# Values estimated by a neural network

We ran ML-r2SCAN meta-GGA on LiCdSb in F-43m (at 300 K) and found that its isotopically pure lattice thermal conductivity is 4.4 W/(m K).
We ran ML-r2SCAN+rVV10 on As₄Ba₃Mn₄Te₅Zn₄ in P4̄m2 and found that its mean lattice thermal conductivity with one isotope of each element at 300 K by the Boltzmann equation in r2SCAN is 2.18 W/(m K).
When the strontium palladium scandium oxide SrPdSc₂O₆ in P6₃/mcm is calculated with ML-r2SCAN meta-GGA, the mean lattice thermal conductivity with one isotope of each element at 300 K by the Boltzmann equation in r2SCAN is 8.6 W/(m K).
We ran ML-r2SCAN meta-GGA on ZnY4Si3O13 in P63 and found that its mean lattice thermal conductivity with one isotope of each element at 300 K by the Boltzmann equation in r2SCAN is 1.52 W/(m K).
We ran ML-r2SCAN meta-GGA on CaCrO₄·H₂O in Pbca (temperature: 300) and found that its mean lattice thermal conductivity with one isotope of each element at 300 K by the Boltzmann equation in r2SCAN is 1.81 W/(m K).
When yttrium sesquisulfide in Cc (evaluated at temperature T = 300 K) is calculated with ML-r2SCAN+rVV10, the isotopically pure lattice thermal conductivity is 1.98 W/(m K).
When TeSO₃·2H₂O in P2₁/c (evaluated at temperature T = 300 K) is calculated with ML-r2SCAN+U, the isotopically pure lattice thermal conductivity is 1.22 W/(m K).
We ran ML-r2SCAN meta-GGA on the americium titanium oxide Am₂TiO₅ in P1 (evaluated at temperature T = 300 K) and found that its isotopically pure lattice thermal conductivity is 3.3 W/(m K).
When Ba₃O₁₈SnSr₃V₄ in R3̄m is calculated with ML-r2SCAN meta-GGA, the mean lattice thermal conductivity with one isotope of each element at 300 K by the Boltzmann equation in r2SCAN is 1.07 W/(m K).
We ran ML-r2SCAN meta-GGA on Cd2Mg2TeSe3 in P-1 and found that its mean lattice thermal conductivity with one isotope of each element at 300 K by the Boltzmann equation in r2SCAN is 3.7 W/(m K).
When the niobium gallium bismuth oxide Nb₃Ga₂Bi₅O₁₈ in P4̄2₁m is calculated with ML-r2SCAN meta-GGA, the mean lattice thermal conductivity with one isotope of each element at 300 K by the Boltzmann equation in r2SCAN is 1.38 W/(m K).
We ran ML-r2SCAN+rVV10 on Ba3ScInSe6 in R3 (at 300 K) and found that its isotopically pure lattice thermal conductivity is 1.14 W/(m K).
We ran ML-r2SCAN meta-GGA on LaInCu2Hg2O8 in R-3c (temperature: 300) and found that its mean lattice thermal conductivity with one isotope of each element at 300 K by the Boltzmann equation in r2SCAN is 3.11 W/(m K).
When CaGe₂O₈Sr₂ in Pna2₁ (evaluated at temperature T = 300 K) is calculated with ML-r2SCAN meta-GGA, the isotopically pure lattice thermal conductivity is 1.09 W/(m K).
We ran ML-r2SCAN meta-GGA on Ga₂S₆Se in P4₂/mnm (temperature: 300) and found that its mean lattice thermal conductivity with one isotope of each element at 300 K by the Boltzmann equation in r2SCAN is 3.04 W/(m K).
We ran ML-r2SCAN+U on TiNbO4 in I41md (at 300 K) and found that its isotopically pure lattice thermal conductivity is 7.3 W/(m K).
When PSeBr in Pnma (at 300 K) is calculated with ML-r2SCAN+rVV10, the isotopically pure lattice thermal conductivity is 1.49 W/(m K).
When Li₈Na₄S₁₀Te₅U₃ in Cm (temperature: 300) is calculated with ML-r2SCAN+rVV10, the mean lattice thermal conductivity with one isotope of each element at 300 K by the Boltzmann equation in r2SCAN is 1.18 W/(m K).
We ran ML-r2SCAN meta-GGA on AlCs₂NO₃Ti in P2₁2₁2₁ and found that its mean lattice thermal conductivity with one isotope of each element at 300 K by the Boltzmann equation in r2SCAN is 1.58 W/(m K).
When Cs₅P₃Si in P2₁/c is calculated with ML-r2SCAN meta-GGA, the mean lattice thermal conductivity with one isotope of each element at 300 K by the Boltzmann equation in r2SCAN is 0.34 W/(m K).
We ran ML-r2SCAN meta-GGA on B₃F₄NaO₉Sr₃Zn₃ in R3m (evaluated at temperature T = 300 K) and found that its isotopically pure lattice thermal conductivity is 1.22 W/(m K).
When Rb3Mg2AlZnP4 in Ibam is calculated with ML-r2SCAN meta-GGA, the mean lattice thermal conductivity with one isotope of each element at 300 K by the Boltzmann equation in r2SCAN is 2.22 W/(m K).
When the gallium aluminum arsenide GaAl₄As₅ in I4̄ (temperature: 300) is calculated with ML-r2SCAN meta-GGA, the mean lattice thermal conductivity with one isotope of each element at 300 K by the Boltzmann equation in r2SCAN is 48 W/(m K).
When LaCdPO in P4/nmm (at 300 K) is calculated with ML-r2SCAN meta-GGA, the isotopically pure lattice thermal conductivity is 5.8 W/(m K).
We ran ML-r2SCAN meta-GGA on GaNO₂Zn₂ in P6₃mc (temperature: 300) and found that its mean lattice thermal conductivity with one isotope of each element at 300 K by the Boltzmann equation in r2SCAN is 57 W/(m K).
We ran ML-r2SCAN meta-GGA on As₄KO₁₂Rb₃ in P1̄ and found that its mean lattice thermal conductivity with one isotope of each element at 300 K by the Boltzmann equation in r2SCAN is 0.58 W/(m K).
We ran ML-r2SCAN+U+rVV10 on RbCoI3 in P63/mmc (at 300 K) and found that its isotopically pure lattice thermal conductivity is 0.51 W/(m K).
We ran ML-r2SCAN+rVV10 on Ag₄GeTe₄ in I4̄2m (evaluated at temperature T = 300 K) and found that its isotopically pure lattice thermal conductivity is 0.47 W/(m K).
We ran ML-r2SCAN meta-GGA on Al₆KMo₂N₁₂Nb in P6̄2m (temperature: 300) and found that its mean lattice thermal conductivity with one isotope of each element at 300 K by the Boltzmann equation in r2SCAN is 36 W/(m K).
We ran ML-r2SCAN+rVV10 on Mg3Zn4CdS8 in P-1 (at 300 K) and found that its isotopically pure lattice thermal conductivity is 8.1 W/(m K).
We ran ML-r2SCAN meta-GGA on the lead platinum chromium oxide Pb₇PtCr₈O₃₂ in P1 (evaluated at temperature T = 300 K) and found that its isotopically pure lattice thermal conductivity is 0.79 W/(m K).
When AlCLaO in P6₃mc (evaluated at temperature T = 300 K) is calculated with ML-r2SCAN meta-GGA, the isotopically pure lattice thermal conductivity is 10.3 W/(m K).